# Neural-network predictions for materials that may not exist

ML-r2SCANh gives LiNbO3 (No. 167) a total (electronic + ionic) dielectric constant of 107.
ML-r2SCAN and r2SCAN+rVV10 gives BaCaMgSbAs (Cmc21) a total (electronic + ionic) dielectric constant of 15.7.
ML-r2SCAN+U predicts that Mg6NiO8 (No. 225) has a total (electronic + ionic) dielectric constant of 8.5.
ML-r2SCAN and HSE06 gives BaTcO3 (No. 62) a total (electronic + ionic) dielectric constant of 20.8.
ML-r²SCAN predicts that KPrCuO3 (No. 12) has a total (electronic + ionic) dielectric constant of 12.9.
ML-HSE06 gives LiAgGe2Te3 (Cm) a total (electronic + ionic) dielectric constant of 79.
ML-r²SCAN predicts that SrBeSi2O6 (No. 15) has a total (electronic + ionic) dielectric constant of 7.5.
ML-r²SCAN predicts that AlO (No. 44) has a total (electronic + ionic) dielectric constant of 6.6.
ML-r2SCAN and r2SCAN+rVV10 predicts that K2SrCd2Se4 (C2/m) has a total (electronic + ionic) dielectric constant of 10.2.
ML-r2SCANh gives Ag2HgSiSe4 (Pnma) a total (electronic + ionic) dielectric constant of 13.5.
ML-r²SCAN gives SrYO(BO3) (No. 189) a total (electronic + ionic) dielectric constant of 11.6.
ML-r²SCAN predicts that NbAlSi2Mo3O17 (No. 4) has a total (electronic + ionic) dielectric constant of 9.2.
ML-r2SCANh gives Sr3Sn2O7 (No. 36) a total (electronic + ionic) dielectric constant of 15.7.
ML-r²SCAN gives RaBe2Ga4Sn2As16 (I-4) a total (electronic + ionic) dielectric constant of 17.6.
ML-r²SCAN gives KSbF6 (P42/mcm) a total (electronic + ionic) dielectric constant of 4.61.
ML-r2SCAN+rVV10 gives Pr3ScTa3CuO14 (No. 36) a total (electronic + ionic) dielectric constant of 32.8.